These calculated values have been blurred a little, so none is exact

HfO2, O-site N with an adjacent O vacancy, q = +1, polar orthorhombic
functional: approximate r2SCAN
migration enthalpy (along [0 0 1]): 1.1 eV